Machine-learning estimates, not calculations

ML-predicted r²SCAN+rVV10 predicts that cubic Ir2P(100) grown on cubic Ir(111) has an ideal work of separation (W_sep) of 5.15 J m⁻².
ML-predicted r²SCAN+rVV10 gives tetragonal NbAs(001) grown on monoclinic ZnAs2(100) (remark: this method failed a lab check: work of separation) an ideal work of separation (W_sep) of 2.03 J m⁻².
ML-predicted r²SCAN+rVV10 predicts that cubic YIr2(100) grown on hexagonal ZnO(10-10) (remark: this method failed a lab check: work of separation) has an ideal work of separation (W_sep) of 2.77 J m⁻².
ML-predicted r²SCAN+rVV10 gives P6/mmm TiB2(0001) on P21/c La2Si2O7(001) (remark: this method failed a lab check: work of separation) an ideal work of separation (W_sep) of 1.85 J m⁻².
ML-predicted r²SCAN+rVV10 predicts that tetragonal Sr2ZnN2(001) grown on cubic AlAs(110) has an ideal work of separation (W_sep) of 1.09 J m⁻².
ML-predicted r²SCAN+rVV10 gives tetragonal CoPt(100) grown on orthorhombic Bi2SiO5(100) (remark: this method failed a lab check: work of separation) an ideal work of separation (W_sep) of 2.13 J m⁻².
ML-predicted r²SCAN+rVV10 predicts that cubic ZnAl2S4(111) grown on rhombohedral KSmS2(0001) has an ideal work of separation (W_sep) of 0.89 J m⁻².
ML-predicted r²SCAN+rVV10 gives orthorhombic Ba2PdF6(100) grown on tetragonal Sr3Ti2O7(001) an ideal work of separation (W_sep) of 0.81 J m⁻².